| compound | symmetry | theory | remark | result |
|---|---|---|---|---|
| amorphous SnO$_{2}$–La$_{2}$O$_{3}$ (85.7 mol% SnO$_{2}$, 14.3 mol% La$_{2}$O$_{3}$) | - | ML-r²SCAN with HSE06's shift | a learned potential made the glass; this method failed a lab check | estimated Tauc gap 2.95 eV |
| GaSeBr(11-20) surface | R3m | ML-r²SCAN+rVV10 | - | surface energy 0.41 J/m2 |
| Sb(0001)/AlF$_{3}$(10−10) | - | ML-r²SCAN+rVV10 with HSE06 band edges | - | electron barrier 2.19 eV |
| Li$_{2}$PaNpO$_{6}$ | P4/mmm | ML-DFT (r2SCAN) | - | formation energy -3.18 eV/atom |